Estimates, from a fitted model

ML-estimated shear modulus [gigapascals]:
ZrTa2O7: 90
Ti0.354Hf0.531Fe0.112S0.0018: 41
YbZr2C: 49
RbSiS3: 7.6
Rh0.79Au3.21: 37
NW2: 150
Zr0.95Hf0.05N0.935 (Fm-3m): 160
Mn3Ge1.4776Sn0.0149In0.4975Te0.01: 59
ZrBe2O4 (R-3): 100
Hf2Cu0.98Fe0.02Ge4 (Cmcm): 72
LiAlF4: 48
Ti3AlB2: 120
CoFePt: 73
ZnO0.08S0.92: 33
InSnNi4: 53
Sn0.7Zr0.3O2: 100
KYTiO4: 58
FeAgRu2: 74
H4Ti: 34
Ti2AlC0.2N0.8: 120
LiLaSO5: 39
CdGaSbS: 24
SrFe(GeO3)2: 46
NbVInSn2: 56
CaNd2RuO6: 57
K4Co3F10: 33
ScTaSnO6: 100
Be2Si0.95Sn0.05O4: 100
Mg3Sb0.2985Si1.194Bi0.4975Te0.01 (P-3m1): 29
Al0.84In0.16N: 110
BaSiP2 (I-42d): 29
BaGa2O4: 37